Co2 O5 Y2 in Pnma, No. 62 | ML-r2SCAN | zero-point energy 57 meV/atom
Ba1 F6 Te1 in R-3, No. 148 | ML-r2SCAN | zero-point energy 40 meV/atom
As1 Cu1 Ti1 in P-62m, No. 189 | ML-r2SCAN | zero-point energy 34 meV/atom
Ga2 Ni1 in P6/mmm, No. 191 | ML-r2SCAN | zero-point energy 30 meV/atom
Ca1 O1 S2 V1 in C2/m, No. 12 | ML-r2SCAN | zero-point energy 47 meV/atom
Cd1 Mn2 O6 U1 in R3, No. 146 | ML-r2SCAN+U | zero-point energy 54 meV/atom
Mn3 S10 Sr4 in P2_1/m, No. 11 | ML-r2SCAN | zero-point energy 36 meV/atom
B3 H2 N14 Si6 Tb3 in Pnma, No. 62 | ML-r2SCAN | zero-point energy 122 meV/atom
silver gallium diselenide (AgGaSe2) in I4/mcm, No. 140 | ML-r2SCAN+rVV10 | zero-point energy 25 meV/atom
Cs1 Li1 Nb2 O4 in P-3m1, No. 164 | ML-r2SCAN | zero-point energy 65 meV/atom
CsCuC2 in P42/mmc | ML-r2SCAN | zero-point energy 68 meV/atom
lithium hexafluorostannate (Li2SnF6) in P321, No. 150 | ML-r2SCAN | zero-point energy 56 meV/atom